Mg<sub>2</sub>TaN<sub>3</sub> (space group C2/c), for T = 300 K by ML-r2SCAN => tunnelling percent of conductivity 1.4
ScCrSbO<sub>6</sub> (space group P4<sub>2</sub>nm), for T = 300 K by ML-r2SCAN+U => tunnelling percent of conductivity 3.9
AgCrHfS<sub>4</sub> (space group Imma), for T = 300 K by ML-r2SCAN => tunnelling percent of conductivity 6.5
MnK<sub>2</sub>AlS<sub>6</sub> (space group P-1), for T = 300 K by ML-r2SCAN => tunnelling percent of conductivity 22.5
TeAsO4 (space group Cm), at 300 K by ML-r2SCAN => tunnelling percent of conductivity 10.7
Gd4Lu6C15N30 (space group R-3c), at 300 K by ML-r2SCAN => tunnelling percent of conductivity 19.7
MoS<sub>3</sub> (molybdenum(VI) sulfide) (space group Pc), for T = 300 K by ML-r2SCAN => tunnelling percent of conductivity 1.0
Na<sub>3</sub>LiLa<sub>8</sub>Os<sub>4</sub>O<sub>24</sub> (space group P2<sub>1</sub>/c), for T = 300 K by ML-r2SCAN => tunnelling percent of conductivity 18.6